# Surrogate-model predictions for real and hypothetical materials (not simulated directly)

formula, symmetry, method, ε_2 at 1.5 eV excluding the intraband (Drude) term
VWMo3, Cmcm, ML-DFT-r2SCAN, 33.8
Mg6SiP2, P-62m, ML-DFT-r2SCAN, 12.1
Mn2NbGe6, C222, ML-DFT-r2SCAN, 36.4
Mo3Al2Si, Cmmm, ML-DFT-r2SCAN, 22.2
Ba2Rh3Ge, R3m, ML-DFT-r2SCAN, 22.6
NpSi2, I41/amd, ML-DFT-r2SCAN, 29.5
IrIn5, I4/mcm, ML-DFT-r2SCAN, 27.4
ZrNbCs3, C2/m, ML-r2SCAN+rVV10, 13.0
Nb12Si4Ir2C3, Cccm, ML-DFT-r2SCAN, 32.7
LaRh4ZnIn2, P21, ML-DFT-r2SCAN, 26.5
Cr4Mn3, I4/mmm, ML-DFT-r2SCAN, 18.1
La2YAu, P4mm, ML-DFT-r2SCAN, 29.5